Calculated results with some random noise added

- monoclinic HfO2 in P21/c, complex of N replacing an O atom and Sn at a Hf site: approximate HSE06 neutral complex dissociation energy 0.34 eV
- 4H-SiC in P63mc, C interstitial paired with one O atom in an interstitial position at nearest-neighbour distance: approximate HSE06 binding energy when E_F lies at the conduction band's bottom 0.87 eV